# Approximate values from a learned model for known or invented materials (not simulated directly)

[ML-r2SCAN+rVV10] Li₃AsSe₄(30-32) (P-62m): surface energy = 0.4 J m-2
[ML-r2SCAN+D4] LiGa(PO4)F (P-1), (11-1) surface: surface energy = 0.8 J m-2
[ML-r2SCAN+rVV10] C₂H₈ZnO₆P₂ (C2/c): electron band mass = 0.8 mₑ
[ML-r2SCAN with HSE06 band edges] HfH₂/6H-SiC (000-1) stack (remark: this method failed a lab check): Schottky barrier to the conduction band = 1.5 eV
[ML-r2SCAN] Ti2Cr5Co3B11 (P4/nmm) (remark: without LO-TO splitting): highest optical phonon frequency at Γ = 897 cm-1
[ML-r2SCAN with HSE06's shift] amorphous Ti43Ta42Nb15 oxide (remark: a learned potential made the glass; this method failed a lab check): predicted Tauc band gap = 4.2 eV
[ML-r2SCAN] SnW3 (P4/nmm), (214) surface: work function φ = 4.5 eV
[ML-r2SCAN] LaPtAs (R-3m) (remark: without LO-TO splitting): highest optical phonon frequency at Γ = 192 cm-1
[ML-r2SCAN+rVV10 with HSE06 band edges] cubic Li₂AgSb (110) on cubic BaS (100): VBO (film relative to the substrate) = 3.0 eV
[ML-r2SCAN+rVV10] ScYGeBr₂ (P-3m1): effective mass of holes = 1.0 mₑ
[ML-r2SCAN] BaSn₄(PO₄)₆ (R-3): electron band mass = 0.6 mₑ
[ML-r2SCAN] Au₃Re on a-HfO₂ (remark: a learned potential made the glass): unrelaxed work of adhesion = 0.7 J m-2
[ML-r2SCAN+rVV10 with HSE06 band edges] KZnInSe₃ (Ibam), selenium self-interstitial (remark: further charges may be stable): ε(+1/0) − Ev = 0.5 eV
[ML-r2SCAN] Mn₄SZn (P4/mmm): predicted bandgap = 0.0 eV
[ML-r2SCAN] Sc₂TcNi (Fm-3m): E_f = -0.3 eV per atom
[ML-r2SCAN+rVV10] BaBi₂O₄ (C2/m), Bi_Ba + Ba_Bi antisite pair, charge: 0: energy required to interchange two atoms on nearby lattice sites = 1.2 eV
[ML-r2SCAN+rVV10] 2L-Mn₂AgS₄ (remark: this method failed a lab check): work of adhesion = 0.44 J m-2
[ML-r2SCAN+rVV10] HfTc₂Sb(4 1 1) (P-43m): surface energy = 2.4 J m-2
[ML-r2SCAN+U] SrNi3O4 (P4/nmm): electron band mass = 1.2 mₑ
[ML-r2SCAN] amorphous SiO₂/HfO₂ stack with an oxide layer whose cations are 50% magnesium and 50% scandium (remark: a learned potential made the glass; this method failed a lab check; the HfO2 is largely crystalline): threshold voltage shift ΔVth = -0.26 V
[ML-HSE06] Ti₂RuO₅ (P2₁/c): predicted bandgap = 1.3 eV
[ML-r2SCAN] Ag₂₄Si₇BO₃₂(01-12) (R3): work function φ = 6.0 eV
[ML-r2SCAN+rVV10] Rb3Bi2ScSe6 (C2): shear modulus G = 21 GPa
[ML-HSE06] Na₈Cr₇NbO₁₆ (P1): predicted bandgap = 1.9 eV